Every entry in this file is a machine-learned estimate of what the listed functional would return, not a calculated or measured result. Some random noise has been added.

Next is N at an interstitial site at the plane of contact between LuSi and SiGe(001) (remark: an idealized interface), where estimated r2SCAN puts the interfacial segregation energy (energy at the preferred interface site, taking the semiconductor interior as zero) at -2.1 eV.
For the Er/Si(110) interface with the Zr_i defect (remark: an idealized interface), estimated r2SCAN gives the segregation energy (best interface site versus semiconductor bulk, negative values favour pile-up) as about -2.9 eV.
Entry for the Ti interstitial in the interfacial region of EuSi2/Si(001) (remark: an idealized interface): estimated r2SCAN best-site segregation energy (interface minus semiconductor interior) = -2.5 eV.
For the interface segregation energy (referenced to the dopant inside the semiconductor, negative if the best interface site attracts it) of substitutional Sb at the interface of LaSi on Ge(110) (remark: an idealized interface), estimated r2SCAN yields about -1.1 eV.
If you need the segregation energy (energy change on moving the dopant from inside the semiconductor to its most stable interface site) for Sc at an interstitial site in the interfacial region of LaGa2 (relaxed from COD 8101139)/Si(110) (remark: an idealized interface), estimated r2SCAN gives about -1.84 eV.
In the estimated r2SCAN description of a single Ta interstitial placed at the amorphous Hf2La2O7-on-Si(001) interface (remark: an idealized interface; a learned potential made the glass), the interface segregation energy (lowest-energy interface site minus semiconductor bulk site) is about 0.7 eV.
At the estimated r2SCAN level, the bulk-to-interface transfer energy (dopant energy at the best interface site minus that in the semiconductor) for S occupying one Si site at the plane of contact between amorphous SrO and SiGe(001) (remark: an idealized interface; a learned potential made the glass) is -1.05 eV.
We report the estimated r2SCAN segregation energy (negative when the best interface site is more stable than a site inside the semiconductor) for P at a site normally held by Si sitting between the amorphous Hf0.7Ga0.3O1.85 film and the SiGe3(001) surface (remark: an idealized interface; a learned potential made the glass) as -0.8 eV.
As for an extra W atom between lattice sites at the interface of Ru on Ge(001) (remark: an idealized interface), the segregation energy (minimum dopant energy over interface sites minus its energy within the semiconductor) with estimated r2SCAN comes out at -3.4 eV.
Estimated r2SCAN | the Pt_i defect where NbPd3 meets Ge(001) (remark: an idealized interface) | interfacial segregation energy | -1.1 eV
Entry for P at a site normally held by Ge at the boundary between Ge(001) and a film of HfGe2 (C49) (remark: an idealized interface): estimated r2SCAN interface segregation energy = about -1.95 eV.
Question: For one Bi atom in place of a host Ge atom at the interface of amorphous Ho0.7Si0.3O1.41N0.16 on Ge(001) (remark: an idealized interface; a learned potential made the glass), what is the segregation energy (energy change on moving the dopant from inside the semiconductor to its most stable interface site) in estimated r2SCAN? Answer: about -0.77 eV.
